At the ML-DFT-r2SCAN level, LaPt2Zn (P63/mmc, No. 194) shows an E_coh of 5.17 eV per atom.
At the ML-DFT-r2SCAN level, BaTa3Nb5O14 (Pmc21) shows an E_coh of 7.11 eV per atom.
At the ML-DFT-r2SCAN level, Ti2Cu2Ge3PdRu2 (P3m1, No. 156) shows an E_coh of 4.94 eV per atom.
At the ML-DFT-r2SCAN level, Zr10Ti5CrS16 (R3m, No. 160) shows an E_coh of 5.75 eV per atom.
According to ML-DFT-r2SCAN, In2GaAg36Sn9 (P6/mmm, No. 191) has an E_coh of 2.91 eV per atom.
According to ML-DFT-r2SCAN, AgScSe2 (Pnma, No. 62) has an E_coh of 4.23 eV per atom.
At the ML-DFT-r2SCAN level, BHf15N16 (Fmm2, No. 42) shows an E_coh of 7.47 eV per atom.
According to ML-r2SCAN+rVV10, Rb4ZnBi2 (R-3m, No. 166) has an E_coh of 1.90 eV per atom.